| Compound | Space group | System | Functional | Remark | Result |
|---|---|---|---|---|---|
| Zr4TaSi8 | I4/m | (100) surface | ML-RPBE | - | E$_{ads}$(H) from RPBE -0.53 eV |
| Al-Nb-Mn compound AlNbMn$_2$ | P$\bar{1}$, triclinic | - | ML-r²SCAN | - | formation energy from the elements -0.16 eV atom⁻¹ |
| stack with a mixed oxide of gallium (75%) and polonium (25%) between amorphous SiO$_2$ and amorphous HfO$_2$ | - | - | ML-r²SCAN | a learned potential made the glass; this method failed a lab check; the HfO2 is largely crystalline | shift in threshold voltage -0.291 V |
| amorphous Si74Ba17Co9 oxynitride with 71% N | - | - | ML-r2SCAN+rVV10 | a learned potential made the glass | density 3.66 g/cc |
| Sc-Ni-Au compound Sc$_5$Ni$_4$Au | P4/mmm, tetragonal | - | ML-r²SCAN | - | estimated bandgap energy 0.00 eV |
| iron phosphide FeP | Pnma, orthorhombic | Fe–P antisite pair, charge: 0 | ML-r²SCAN | - | formation energy of a pair of neighbouring anti-site defects 4.68 eV |
| Mn2P4O13 | C2221 | at 300 K | ML-r2SCAN+U | - | isotopically pure κ$_{ph}$ 1.97 W/m-K |
| SmBiO3 | Pnma | (121) surface, from the bulk band edges | ML-HSE | 4f levels left out | E$_{vac}$ − E$_{VBM}$ 6.00 eV |